ML-r2SCAN+rVV10 gives Rb3TlZr2Te6 [C2/m] a bandgap calculated with spin–orbit coupling (SOC) of 0.55 eV.